Within ML-r²SCAN, Mn2Al10Re3 (Cmcm) is found to have a bulk modulus of 149 GPa.
Within ML-r2SCAN+rVV10, the MgSe (112̄0) surface (P6₃mc, no. 186) (from the bulk band edges) is found to have a VBM depth below vacuum of 6.60 eV.